# Neural-network predictions (not calculations)

Compound  Space group  Theory  Result
Zr5Au2Sr4  P2/m, No. 10  ML-r²SCAN  interband ε2 (3 eV) 8.3
CdAu2Ti  Cmcm, No. 63  ML-r²SCAN  mean interband ε2 from 800 to 2500 nm 35.2
CuY2B4Se10  P2_1/c, No. 14  ML-r²SCAN  zero point energy 45.7 meV/atom
In2PdTa  P4/mmm, No. 123  ML-r²SCAN  mean interband ε2 from 800 to 2500 nm 28.0